Surrogate-model predictions

formula; functional; remark; work of separation [J/m²]
WB (001) on LuNbO4 (110); estimated r2SCAN+rVV10; this method failed a lab check: work of separation; 1